Output of a DFT surrogate (not calculations).

| crystal | symmetry | method | estimated band gap [eV] |
|---|---|---|---|
| Sr(AsF6)2 | P1 | ML-DFT-HSE06 | 8.10 |